1. monoclinic Ta2Se3 (10-1) grown on hexagonal Co (0001): ML-r²SCAN+rVV10 (remark: this method failed a lab check) work of separation 1.39 J/m^2
2. Pnna SnWO4(100) on R-3m Ba3As2O8(0001): ML-r²SCAN+rVV10 (remark: this method failed a lab check) work of separation 0.40 J/m^2
3. tetragonal WSi2 (001) grown on hexagonal Tb (0001): ML-r²SCAN+rVV10 (remark: this method failed a lab check) work of separation 3.95 J/m^2
4. cubic PbSe (100) grown on zircon-type ThSiO4 (110): ML-r²SCAN+rVV10 (remark: this method failed a lab check) work of separation 0.48 J/m^2
5. pyrite-type PtAs2 (100) grown on tetragonal Cu2ZnGeSe4 (001): ML-r²SCAN+rVV10 (remark: this method failed a lab check) work of separation 0.79 J/m^2
6. face-centered cubic Pd (100) grown on cubic C (100), fit 4: ML-r²SCAN+rVV10 (remark: this method failed a lab check) work of separation 4.68 J/m^2
7. F-43m SiC(110) on Fm-3m LaN(100), fit 2: ML-r²SCAN+rVV10 (remark: this method failed a lab check) work of separation 1.73 J/m^2
8. cubic ScSb (100) grown on hexagonal BN (0001): ML-r²SCAN+rVV10 (remark: this method failed a lab check) work of separation 0.32 J/m^2
9. orthorhombic BaAg2 (011) grown on body-centered cubic V (110): ML-r²SCAN+rVV10 (remark: this method failed a lab check) work of separation 2.04 J/m^2
10. cubic LaS (100) grown on orthorhombic NbB (001): ML-r²SCAN+rVV10 (remark: this method failed a lab check) work of separation 1.98 J/m^2
11. I4/mmm Pa(110) on P-4m2 InGaAs2(001) [zincblende (100)]: ML-r²SCAN+rVV10 (remark: this method failed a lab check) work of separation 2.18 J/m^2
12. trigonal Sc2C (01-11) grown on tetragonal YSi2 (001): ML-r²SCAN+rVV10 (remark: this method failed a lab check) work of separation 2.44 J/m^2
13. cubic ZrMo2 (100) grown on cubic BaZrO3 (100): ML-r²SCAN+rVV10 (remark: this method failed a lab check) work of separation 2.56 J/m^2
14. fcc Ni (111) grown on cubic GeTe (110): ML-r²SCAN+rVV10 (remark: this method failed a lab check) work of separation 2.16 J/m^2
15. Cmc21 Si2N2O(010) on R-3m RbSmSe2(10-14): ML-r²SCAN+rVV10 (remark: this method failed a lab check) work of separation 1.10 J/m^2
16. pyrochlore-type La2Zr2O7 (110) grown on cubic AlAs (110): ML-r²SCAN+rVV10 (remark: this method failed a lab check) work of separation 1.02 J/m^2
17. trigonal TiSe2 (0001) grown on rhombohedral RbNdSe2 (0001): ML-r²SCAN+rVV10 (remark: this method failed a lab check) work of separation 0.40 J/m^2
18. cubic ZnGa2O4 (100) grown on cubic CrN (100): ML-r²SCAN+rVV10 (remark: this method failed a lab check) work of separation 2.01 J/m^2
19. cubic Nb3Al2C (110) grown on γ-Sr2GeSe4 (100), fit 2: ML-r²SCAN+rVV10 (remark: this method failed a lab check) work of separation 1.74 J/m^2
20. rhombohedral Ni3C (01-12) grown on rhombohedral Bi (01-15): ML-r²SCAN+rVV10 (remark: this method failed a lab check) work of separation 2.44 J/m^2
21. Pm-3m FeRh(110) on P42/mmc PtS(112): ML-r²SCAN+rVV10 (remark: this method failed a lab check) work of separation 2.56 J/m^2
22. monoclinic Bi2O3 (010) grown on wurtz-stannite Cu2MgSiSe4 (010): ML-r²SCAN+rVV10 (remark: this method failed a lab check) work of separation 0.46 J/m^2
23. AlB2-type YbSi2 (11-21) grown on tetragonal Ba2OTe (001), fit 2: ML-r²SCAN+rVV10 (remark: this method failed a lab check) work of separation 0.54 J/m^2
24. trigonal BaMg2P2 (10-11) grown on hexagonal Hf2S (0001), fit 4: ML-r²SCAN+rVV10 (remark: this method failed a lab check) work of separation 1.85 J/m^2